Estimated by a model fitted to DFT

compound & case & method & result \\
\hline
β-Si3N4 & nearest-neighbor pair of interstitial O and a Na_i interstitial & ML-HSE06 & charge-conserving binding energy for Na_i(+1) + O_i(0) → Na_i–O_i(+1) 0.55 eV \\
HfO2 & diffusing Ni interstitials in charge state +3, polar orthorhombic & ML-predicted r2SCAN & migration enthalpy 2.8 eV \\